{"formula": "SrNdZr4Sc5O18", "sg": "C2/c", "xc": "ML-r²SCAN", "G-modulus [GPa]": 78}
{"formula": "β-In0.25Al0.75GaO3/β-Ga1.25Al0.75O3 heterostructure (substrate: β-Al0.75Ga1.25O3(010))", "xc": "an ML model of a dielectric-dependent hybrid+SOC", "remark": "this method failed a lab check", "valence band offset of the first layer with respect to the second layer [eV]": 0.03}
{"formula": "HgZnSeS", "sg": "R3m", "case": "F on S's site", "xc": "ML-HSE", "remark": "further charges may be stable", "(0/+) charge transition level above the VBM [eV]": 1.00}
{"formula": "La8Ag5Pt5Rh4", "sg": "Amm2", "xc": "ML-r²SCAN", "plasma energy [eV]": 2.56}
{"formula": "NaTaO3/KNb0.25Ta0.75O3 heterostructure (substrate: YGa0.25Lu0.75O3(001))", "xc": "an ML model of a dielectric-dependent hybrid+SOC", "remark": "this method failed a lab check", "valence band offset of the first layer with respect to the second layer [eV]": -0.10}
{"formula": "Ag2AlF6", "sg": "Pnnn", "xc": "ML-r²SCAN", "predicted bandgap energy [eV]": 0.00}
{"formula": "glassy Ge6As4Sb38S52", "xc": "ML-r2SCAN+rVV10", "remark": "a learned potential made the glass", "energy of formation ΔE_f [eV per atom]": -0.17}
{"formula": "monolayer α-In2Se3 (tetrahedral In down) in contact with Ca2N", "xc": "ML-r2SCAN+rVV10", "unrelaxed work of separation W_sep [J m⁻²]": 3.06}
{"formula": "CdBe4Te5", "sg": "I-4m2", "case": "Co-for-Cd substitution (Co_Cd)", "xc": "an ML model of the study of a defect (r2SCAN+rVV10, against HSE06's band edges)", "remark": "further charges may be stable", "defect formation enthalpy at mid-gap E_F under the growth conditions most favourable to the defect [eV]": 0.20}
{"formula": "Hf3Zn5", "sg": "Cmmm", "xc": "ML-HSE", "predicted bandgap energy [eV]": 0.00}
{"formula": "Ag2ScInSe4", "sg": "I-4", "xc": "ML-r2SCAN+rVV10", "predicted bandgap energy [eV]": 1.45}
{"formula": "GaN covered by a-Y0.9Ge0.1O1.55", "xc": "ML-r2SCAN with hybrid band edges", "remark": "a learned potential made the glass; this method failed a lab check", "conduction band offset (insulator relative to the semiconductor) [eV]": 1.42}
{"formula": "Sr7HfBi2B12O30", "sg": "R-3", "xc": "ML-r²SCAN", "static dielectric constant κ": 12.3}
{"formula": "HfPd2Zn2", "sg": "C2/c", "xc": "ML-HSE", "predicted bandgap energy [eV]": 0.00}
{"formula": "MnFe5Al2", "sg": "P4/mmm", "xc": "ML-GGA-PBEsol", "G-modulus [GPa]": 122}
{"formula": "Ba7BeZn16Sb16 (10-11) surface", "sg": "P3m1", "xc": "ML-r²SCAN", "E_surf [J m⁻²]": 0.43}
{"formula": "BaCaMnS3", "sg": "Pnma", "xc": "ML-HSE", "electronic part of the relative permittivity (ε_el)": 4.92}
{"formula": "Lu(NO3)3", "sg": "Cc", "case": "O vacancy defect (Vac_O)", "xc": "ML-r2SCAN with HSE06 band edges", "remark": "further charges may be stable", "(0/+) charge transition level above the VBM [eV]": 1.22}
{"formula": "Ag3MgSb3Te7", "sg": "R3", "xc": "ML-HSE", "predicted bandgap energy [eV]": 0.81}
{"formula": "NaLi2LaBi2", "sg": "P-3m1", "xc": "ML-r²SCAN", "high-frequency dielectric constant ε_∞ (r2SCAN)": 13.6}
{"formula": "Si0.0625Ge0.875Sn0.0625/Si0.15625Ge0.71875Sn0.125 heterostructure (substrate: GaAs(001))", "xc": "ML-HSE06+SOC", "remark": "this method failed a lab check", "valence band offset of the first layer with respect to the second layer [eV]": -0.04}
{"formula": "Ni9Au2Si2InSb2", "sg": "Cmmm", "case": "(010) surface", "xc": "ML-r²SCAN", "E_surf [J m⁻²]": 0.57}
{"formula": "Mg2Na12Si7", "sg": "P-6", "xc": "ML-r²SCAN", "plasma energy [eV]": 1.99}
{"formula": "monolayer SnS in contact with Ru(0001)", "xc": "ML-r2SCAN+rVV10 with HSE06 band edges", "remark": "this method failed a lab check", "Schottky barrier to the conduction band [eV]": 0.82}
{"formula": "glassy Si18B35C47 (at.%, 2.035 g/cc)", "xc": "ML-r2SCAN+rVV10", "remark": "a learned potential made the glass", "elastic modulus [GPa]": 180}
{"formula": "glassy Si0.4Sc0.36Sr0.24O1.11N0.313", "xc": "ML-HSE", "remark": "a learned potential made the glass", "predicted electronic band gap taking tail states into account [eV]": 4.22}
{"formula": "TlBr(110) (Pm-3m)/RbErS2(10-11) (R-3m) heterojunction", "xc": "ML-r2SCAN+rVV10 with HSE06 band edges", "remark": "4f levels left out", "valence band offset of the film with respect to the substrate [eV]": -0.02}
{"formula": "InGaN2(110) (Pmc21) [wurtzite (10-10)]/La2SiO5(100) (P21/c) heterojunction", "xc": "ML-r2SCAN+rVV10 with HSE06 band edges", "valence band offset of the film with respect to the substrate [eV]": 1.84}
{"formula": "monolayer GeSe in contact with NiAl(110)", "xc": "ML-r2SCAN+rVV10 with HSE06 band edges", "remark": "this method failed a lab check", "Schottky barrier to the conduction band [eV]": 1.04}
{"formula": "CaLa6In5 (103) surface", "sg": "Immm", "xc": "ML-r²SCAN", "E_surf [J m⁻²]": 0.85}
{"formula": "MgAg14Al", "sg": "Amm2", "xc": "ML-r²SCAN", "predicted bandgap energy [eV]": 0.00}
{"formula": "ordered Hg0.25Cd0.75O", "sg": "I-42m", "xc": "ML-HSE", "predicted bandgap energy [eV]": 0.35}